Estimates, from a fitted model

Columns: ML-estimated lattice constant a [Å]; ML-estimated rigidity modulus [GPa]; ML-estimated linear thermal expansion coefficient [×10⁻⁶ K⁻¹]
SrCuP0.6Sb0.4 (P63/mmc): 4.34, 42.9, 14.1
tetragonal Ce(SrPt)2 (#129): 6.9, 19.7, 14.5
KAgF6 (R-3): 7.3, 8.8, 31.6
tetragonal Fe0.3Co0.7Bi2O4 (#135): 9.1, 27.3, 11.4
tetragonal Tb2FeSi4Ge2 (#139): 5.67, 69, 12.0
hexagonal NaLa2P3 (#194): 5.80, 31.1, 14.2
rhombohedral TbMg2Ni9 (#166): 5.15, 64, 12.6
cubic CdAgAs (#216): 7.3, 23.7, 17.5